At the ML-r2SCAN+U level, trigonal Co$_2$SrF$_6$ [P-31m] shows an estimated energy gap of 3.93 eV. According to ML-HSE06, glassy Sc$_{0.49}$Mg$_{0.3}$Y$_{0.21}$O$_{0.675}$N$_{0.45}$ (remark: a learned potential made the glass) has an estimated E$_g$ including tail states of 3.31 eV. According to ML-r2SCAN, melt-quenched amorphous W$_{70}$Cu$_{30}$ (remark: a learned potential made the glass) has an energy of formation ΔE$_f$ of 0.44 eV/atom. At the ML-r2SCAN level, orthorhombic Mg$_2$TeO$_3$F$_2$ [Pnma] shows a static dielectric constant of 7.6. At the ML-DD-RSH-CAM level, a Cl vacancy defect in orthorhombic C$_7$H$_{10}$ClN [Pca2$_1$] (remark: further charges may be stable) shows a (0/-) defect level above the top of the valence band of 6.13 eV. At the ML-r2SCAN level, tetragonal AlCu$_2$CSe$_4$ (102) [I-4] shows an E$_{surf}$ of 0.32 J m⁻². According to ML-r2SCAN+rVV10 with HSE06 band edges, monolayer MoS$_2$ supported on NiSi$_2$(111) (remark: this method failed a lab check) has an E$_c$ − E$_F$ at the interface of 0.50 eV. According to ML-r2SCAN+rVV10, tetragonal Sn$_4$Hf$_6$Sr$_4$C$_{11}$ [P4$_2$/n] has an enthalpy of formation of -0.50 eV/atom. At the ML-HSE06 level, monoclinic Mo$_2$TeS$_3$ [P2$_1$] shows an estimated energy gap of 1.02 eV. According to ML-r2SCAN, a neutral Fe vacancy defect in hexagonal Fe$_3$Mn$_4$S$_7$ [P6$_3$] (Fe-rich conditions) has an energy of formation of 0.81 eV. According to ML-r2SCAN, the (010) surface of monoclinic aluminum niobate (AlNbO$_4$) [P2/c] has an E$_{vac}$ − E$_{VBM}$ of 7.53 eV. At the ML-r2SCAN level, a neutral Sc vacancy defect in tetragonal Ga$_3$PdSc$_4$ [P4/mmm] (Sc-rich conditions) shows an energy of formation of 1.37 eV. At the ML model of a dielectric-dependent hybrid+SOC level, the CaZrO$_3$/SrZr$_x$Sn$_{1-x}$O$_3$ (x = 0.5) interface, coherently strained to (001)-oriented LaAl$_{0.25}$Sc$_{0.75}$O$_3$ (remark: this method failed a lab check) shows a valence band offset of CaZrO$_3$ with respect to SrZr$_{0.5}$Sn$_{0.5}$O$_3$ of 0.27 eV. At the ML-r2SCAN+rVV10 level, C4H6BrLiO6 [P-1] shows a CBM effective mass of 6.0 m_e. According to ML-r2SCAN, a neutral O vacancy defect in rhombohedral lutetium oxyfluoride (LuOF) [R-3m] (O-rich conditions) has an energy of formation of 6.89 eV. At the ML-r2SCAN level, hexagonal CuSrSi (10-12) [P6$_3$/mmc] shows an E$_{surf}$ of 0.84 J m⁻².